Estimates, from a fitted model

# ML-estimated band gap [eV]; ML-estimated modulus of elasticity [GPa]
Li2Hf0.94Sn0.06TeO6 (R3), 4.04 202
Sm(RbS)3, 3.09 28.5
monoclinic Cd3.9Ba0.1GeSe6 (Cc), 1.81 42.1
Ne0.8Sn0.2, 9.77 7.9
Sn0.92B0.08O2, 3.89 241
hexagonal La4NSe3Cl3 (P6_3mc), 2.99 67
CK3O6P3S, 4.68 33.3
SnBa2CsI4Br5, 2.48 16.9
SnCdEuS4, 2.22 50.1
Ni0.46Fe0.54O, 2.51 167
Ba2Li2Si4H4O13, 6.92 78
Ca2OMoO3, 1.05 156
Ga1.96Si0.04O3, 5.09 218
hexagonal Si0.96Al0.04Te2 (P6_3/mmc), 1.39 24.1
Li2Y3Ga3SiS12, 3.20 75
tetragonal CoZn2TeS4 (P4/nmm), 1.60 64